Approximate values from a learned model for known or invented materials

ML-hybrid DFT (HSE06) run on cubic ordered GaSb₀.₇₅As₀.₂₅ (space group P4̄3m, No. 215), (100) surface, from the bulk band edges finished: IP = 4.74 eV
ML-r2SCAN+U run on tetragonal MnSr₂O₄ (space group I4₁/acd, No. 142), (001) surface, from the bulk band edges finished: IP = 3.84 eV
ML-hybrid DFT (HSE06) run on triclinic W₃Pb₂Ni₂O₁₄ (space group P1̄, No. 2), (212) surface, from the bulk band edges finished: IP = 7.45 eV
ML-DFT (r2SCAN) run on triclinic LaO₂ (space group P1̄, No. 2), (001) surface, from the bulk band edges finished: IP = 5.25 eV
ML-DFT (r2SCAN) run on monoclinic TiBa₄N₄ (space group P2₁/c, No. 14), (001) surface, from the bulk band edges finished: IP = 1.72 eV
ML-DFT (r2SCAN) run on monoclinic ZnC₅PO₃NH₆Cl₂ (space group P2₁/c, No. 14), (101̄) surface, from the bulk band edges finished: IP = 7.13 eV
ML-r2SCAN+U run on MnSnTcO6 (space group P42nm), (110) surface, from the bulk band edges finished: IP = 6.54 eV
ML-hybrid DFT (HSE06) run on triclinic thallium(III) sulfide (space group P1, No. 1), (21̄0) surface, from the bulk band edges finished: IP = 5.01 eV
ML-hybrid DFT (HSE06) run on Tl3WO3F3 (space group R3), (02-21) surface, from the bulk band edges finished: IP = 6.58 eV
ML-DFT (r2SCAN) run on trigonal Fe₂BaO₆ (space group P3̄1m, No. 162), (0001) surface, from the bulk band edges finished: IP = 3.43 eV
ML-DFT (r2SCAN) run on cubic Be₃MgSe₄ (space group P4̄3m, No. 215), (111) surface, from the bulk band edges finished: IP = 6.13 eV
ML-DFT (r2SCAN) run on monoclinic RhLi₃O₄ (space group C2/m, No. 12), (001) surface, from the bulk band edges finished: IP = 4.18 eV
ML-hybrid DFT (HSE06) run on monoclinic zirconium triselenide (space group P2₁/m, No. 11), (001) surface, from the bulk band edges finished: IP = 5.85 eV
ML-r2SCAN+rVV10 run on monoclinic Mg₃Te₂Se (space group Cc, No. 9), (101) surface, from the bulk band edges finished: IP = 6.17 eV
ML-r2SCAN+rVV10 run on monoclinic AlGa₂InS₆ (space group C2/c, No. 15), (401̄) surface, from the bulk band edges finished: IP = 6.68 eV
ML-r2SCAN+U run on tetragonal LuLiOSe (space group P4/nmm, No. 129), (110) surface, from the bulk band edges finished: IP = 5.04 eV
ML-DFT (r2SCAN) run on tetragonal EuLi₂GeS₄ (space group I4̄2m, No. 121), (102) surface, from the bulk band edges finished: IP = 3.92 eV
ML-DFT (r2SCAN) run on rhombohedral La₄Ba₃O₉ (space group R32, No. 155), (101̄1) surface, from the bulk band edges finished: IP = 4.24 eV
ML-r2SCAN+rVV10 run on monoclinic YbF₆As₃O₆ (space group C2/m, No. 12), (201̄) surface, from the bulk band edges finished: IP = 8.74 eV
ML-hybrid DFT (HSE06) run on K6InF12 (space group R-3), (10-17) surface, from the bulk band edges finished: IP = 8.20 eV
ML-DFT (r2SCAN) run on orthorhombic Ce₂BaRaAs₄ (space group Imma, No. 74), (001) surface, from the bulk band edges finished: IP = 2.87 eV
ML-DFT (r2SCAN) run on La2Mo2O9 (space group P-1), (01-1) surface, from the bulk band edges finished: IP = 7.33 eV
ML-r2SCAN+U run on orthorhombic Zn₂Sr₃B₁₀O₂₅ (space group Pmmn, No. 59), (001) surface, from the bulk band edges finished: IP = 6.63 eV
ML-hybrid DFT (HSE06) run on trigonal SnInS₃ (space group P3̄1m, No. 162), (21̄1̄5) surface, from the bulk band edges finished: IP = 6.24 eV
ML-hybrid DFT (HSE06) run on BaCuInS3 (space group Cmcm), (010) surface, from the bulk band edges finished: IP = 3.72 eV
ML-r2SCAN+rVV10 run on SrGaAsTe (space group Cmc21), (110) surface, from the bulk band edges finished: IP = 4.39 eV
ML-r2SCAN+rVV10 run on orthorhombic AgYBaSe₃ (space group Cmcm, No. 63), (010) surface, from the bulk band edges finished: IP = 2.91 eV
ML-hybrid DFT (HSE06) run on orthorhombic Co₂BaS₃ (space group Immm, No. 71), (010) surface, from the bulk band edges finished: IP = 5.30 eV
ML-DFT (r2SCAN) run on tetragonal CoCu₂Ca₂O₂Se₂ (space group I4/mmm, No. 139), (114) surface, from the bulk band edges finished: IP = 4.16 eV
ML-hybrid DFT (HSE06) run on rhombohedral lithium scandate (space group R3̄m, No. 166), (112̄0) surface, from the bulk band edges finished: IP = 6.22 eV
ML-hybrid DFT (HSE06) run on CaH2P2O7 (space group C2/c), (112) surface, from the bulk band edges finished: IP = 9.12 eV
ML-hybrid DFT (HSE06) run on rhombohedral Co₁₃O₁₆ (space group R3̄m, No. 166), (112̄0) surface, from the bulk band edges finished: IP = 6.09 eV